Approximate values from a learned model for materials that may not exist (not simulated directly).

When Br$_{6}$F$_{2}$FeNa$_{6}$ [Fm$\bar{3}$m, #225] is calculated with ML-r²SCAN+U+rVV10, the spacing of the two lowest conduction bands in the spin channel of the CBM is 0.10 eV.

When F$_{6}$K$_{3}$Pu [P2$_{1}$/c, #14] is calculated with ML-r²SCAN+U, the spacing of the two lowest conduction bands in the spin channel of the CBM is 0.01 eV.

We ran ML-r²SCAN+U on Al$_{4}$AsCe$_{2}$O$_{12}$U [P$\bar{1}$, #2] and found that its spacing of the two lowest conduction bands in the spin channel of the CBM is 0.04 eV.

We ran ML-r²SCAN+U on O$_{4}$TiV [Pc, #7] and found that its spacing of the two lowest conduction bands in the spin channel of the CBM is 0.03 eV.

When Ba$_{2}$MoO$_{6}$Te [I4/mmm, #139] is calculated with ML-r²SCAN+U, the spacing of the two lowest conduction bands in the spin channel of the CBM is 0.44 eV.

We ran ML-r²SCAN+rVV10 on C$_{8}$H$_{7}$CoN$_{3}$O$_{2}$S$_{2}$ [P$\bar{1}$, #2] and found that its spacing of the two lowest conduction bands in the spin channel of the CBM is 0.05 eV.

We ran ML-r²SCAN+U on Ni$_{5}$O$_{24}$P$_{6}$Ti [R3, #146] and found that its spacing of the two lowest conduction bands in the spin channel of the CBM is 0.05 eV.

We ran ML-r²SCAN+U on Ca$_{2}$O$_{6}$OsV [C2/m, #12] and found that its spacing of the two lowest conduction bands in the spin channel of the CBM is 0.16 eV.

When C$_{16}$H$_{20}$F$_{2}$CuN$_{4}$O$_{10}$ [P$\bar{1}$, #2] is calculated with ML-r²SCAN+rVV10, the spacing of the two lowest conduction bands in the spin channel of the CBM is 0.81 eV.

When monoclinic Nb₂CeBr₄F₂ [C2/m] is calculated with ML-r²SCAN+rVV10, the spacing of the two lowest conduction bands in the spin channel of the CBM is 0.10 eV.

We ran ML-DFT-r2SCAN on KO$_{6}$RbV$_{2}$ [C2/c, #15] and found that its spacing of the two lowest conduction bands in the spin channel of the CBM is 0.02 eV.

We ran ML-r²SCAN+rVV10 on CeLa$_{2}$Se$_{6}$Tl$_{3}$ [C2/m, #12] and found that its spacing of the two lowest conduction bands in the spin channel of the CBM is 0.00 eV.

We ran ML-r²SCAN+rVV10 on Ce$_{3}$NpS$_{13}$Si$_{2}$Tl$_{4}$ [P$\bar{1}$, #2] and found that its spacing of the two lowest conduction bands in the spin channel of the CBM is 0.01 eV.

When Al$_{2}$As$_{6}$MnO$_{24}$Sb$_{2}$ [R$\bar{3}$, #148] is calculated with ML-r²SCAN+U, the spacing of the two lowest conduction bands in the spin channel of the CBM is 0.87 eV.

When O$_{8}$PVY$_{2}$ [I$\bar{4}$m2, #119] is calculated with ML-DFT-r2SCAN, the spacing of the two lowest conduction bands in the spin channel of the CBM is 0.21 eV.

We ran ML-r²SCAN+U on CrO$_{6}$TaTi [P$\bar{3}$1c, #163] and found that its spacing of the two lowest conduction bands in the spin channel of the CBM is 0.01 eV.

We ran ML-r²SCAN+U+rVV10 on CaV6SnI6Br8 [P1] and found that its spacing of the two lowest conduction bands in the spin channel of the CBM is 0.04 eV.

We ran ML-DFT-r2SCAN on Co$_{3}$NpS$_{9}$Sm$_{2}$Tl$_{3}$ [P$\bar{1}$, #2] and found that its spacing of the two lowest conduction bands in the spin channel of the CBM is 0.03 eV.

When Pu7ZrTi17Zn4N36 [Cm] is calculated with ML-DFT-r2SCAN, the spacing of the two lowest conduction bands in the spin channel of the CBM is 0.04 eV.

We ran ML-DFT-r2SCAN on CdMo$_{4}$O$_{16}$Zn$_{3}$ [P2, #3] and found that its spacing of the two lowest conduction bands in the spin channel of the CBM is 0.08 eV.

When LiMnAlO4 [Imma] is calculated with ML-r²SCAN+U, the spacing of the two lowest conduction bands in the spin channel of the CBM is 0.02 eV.

We ran ML-r²SCAN+U+rVV10 on F$_{6}$MnO$_{2}$Sb [P$\bar{1}$, #2] and found that its spacing of the two lowest conduction bands in the spin channel of the CBM is 0.53 eV.

When CaLuFeZrO6 [Pc] is calculated with ML-r²SCAN+U, the spacing of the two lowest conduction bands in the spin channel of the CBM is 0.00 eV.

When CoF$_{8}$Li$_{2}$Na [P2/m, #10] is calculated with ML-DFT-r2SCAN, the spacing of the two lowest conduction bands in the spin channel of the CBM is 0.12 eV.

When Ca$_{2}$LiMn$_{2}$NaO$_{24}$P$_{6}$V$_{4}$ [P1, #1] is calculated with ML-r²SCAN+U, the spacing of the two lowest conduction bands in the spin channel of the CBM is 0.17 eV.

When OsBr4 [Cmmm] is calculated with ML-r²SCAN+rVV10, the spacing of the two lowest conduction bands in the spin channel of the CBM is 0.02 eV.

We ran ML-r²SCAN+rVV10 on H$_{4}$MnN$_{7}$O$_{5}$STe [C2/c, #15] and found that its spacing of the two lowest conduction bands in the spin channel of the CBM is 0.04 eV.

When Cs3Fe3Ni4Se8O34 [P-1] is calculated with ML-r²SCAN+U, the spacing of the two lowest conduction bands in the spin channel of the CBM is 0.02 eV.

We ran ML-r²SCAN+U on Li2CuF6 [P21/c] and found that its spacing of the two lowest conduction bands in the spin channel of the CBM is 0.01 eV.

When SbSe$_{4}$U [C2/m, #12] is calculated with ML-r²SCAN+rVV10, the spacing of the two lowest conduction bands in the spin channel of the CBM is 0.04 eV.

We ran ML-r²SCAN+U on MnSn3O8 [Cmc21] and found that its spacing of the two lowest conduction bands in the spin channel of the CBM is 0.10 eV.

When AlAsCrO$_{6}$ [P4$_{2}$nm, #102] is calculated with ML-r²SCAN+U, the spacing of the two lowest conduction bands in the spin channel of the CBM is 0.01 eV.